Machine-learning estimates, not calculations

Task: estimate the ML-predicted r2SCAN+rVV10 result for P6322 BaAl2O4(0001) on Fm-3m NaI(100).
Answer: work of separation 0.7 J/m²

Task: estimate the ML-predicted r2SCAN+rVV10 result for P43212 Cu2S(102) on F-43m BAs(111)A.
Answer: work of separation 0.55 J/m²

Q: What does ML-predicted r2SCAN+rVV10 give for TaN(100) (Fm-3m) on AuSn4(110) (Ccce)?
A: The work of separation is 1.15 J/m².

Q: What does ML-predicted r2SCAN+rVV10 give for LaZn5(0001) (P6/mmm) on MgF2(101) (P42/mnm) (remark: this method failed a lab check: work of separation)?
A: The work of separation is 0.81 J/m².

Q: What does ML-predicted r2SCAN+rVV10 give for Ba4Sb2O(101) (I4/mmm) on HfSe3(001) (P21/m)?
A: The work of separation is 0.61 J/m².

Task: estimate the ML-predicted r2SCAN+rVV10 result for NbIr3(110) (Pm-3m) on RuSi(110) (P213) (remark: this method failed a lab check: work of separation).
Answer: work of separation 5.03 J/m²

Task: estimate the ML-predicted r2SCAN+rVV10 result for Mo3Ge(100) (Pm-3n) on ZnS(100) (F-43m) (remark: this method failed a lab check: work of separation).
Answer: work of separation 2.04 J/m²

Q: What does ML-predicted r2SCAN+rVV10 give for FeB(001) (Pnma) on Ni2B(101) (I4/mcm)?
A: The work of separation is 3.75 J/m².